{"formula": "Sr3RuIn3Ge2", "sg": "P-62m", "xc": "ML-r2SCAN", "max. plasma freq. [eV]": 3.0}
{"formula": "orthorhombic Au9 Ti2 Y3", "sg": "Immm", "xc": "ML-r2SCAN", "max. plasma freq. [eV]": 3.2}
{"formula": "ZrRuP2", "sg": "Pbcm", "xc": "ML-r2SCAN+rVV10", "max. plasma freq. [eV]": 3.1}
{"formula": "orthorhombic Au5 Pt1 Y6", "sg": "Cmmm", "xc": "ML-r2SCAN", "max. plasma freq. [eV]": 5.0}
{"formula": "La3Po2Se2", "sg": "C2/m", "xc": "ML-r2SCAN+rVV10", "max. plasma freq. [eV]": 2.7}
{"formula": "tetragonal Ge3 In4 Pd3 Th3", "sg": "I4mm", "xc": "ML-r2SCAN", "max. plasma freq. [eV]": 3.1}
{"formula": "tetragonal Mo3 Rh2 Ta9 Zn25", "sg": "I4/mmm", "xc": "ML-r2SCAN", "max. plasma freq. [eV]": 3.2}
{"formula": "HfAgRh", "sg": "P-6m2", "xc": "ML-r2SCAN", "max. plasma freq. [eV]": 4.4}